formula; space group; method; result
Co(0001) on HfO2(101) (tetragonal zirconia structure); -; ML-r2SCAN+rVV10; interfacial spacing d 1.60 Å
Au3Co; Cmcm; ML-r2SCAN; current spin polarization 52 %